Estimates, from a fitted model

Each compound, then its ML-estimated compression modulus [GPa]
SrMnSe₀.₃O₂.₇: 110
Zr(SO₃)₂: 32
GdInSc: 60
Sr3Sb2: 35
Y₂PbNi₂: 80
Cs₀.₀₁Rb₀.₉₉N₃: 18
Nb₀.₃₅Si₀.₆₅: 190
Rb₉Nd₃HgBr₂₀: 14
Y6Sb2Os: 68
CoFeNO₄: 90
SbCuTm₅O₁₀: 150
TlP3Ir2O12: 76
Hg₃SbClO₄: 53
Co₆.₉₈Ni₂.₀₂S₈: 110
CsP₃O₈: 27
LaZnO3: 140
Cs₂SeO₃ (caesium selenite): 21
Ho₂Zr₄N₆C: 210
SnS₀.₅₁Te₀.₄₉: 35
K₄NCl: 19
BaIn₂Te₄: 22
Sm₂OCl₄: 51
Pr₆Zn₂Sn₈O₂₇: 180
Ta₂Se₅: 43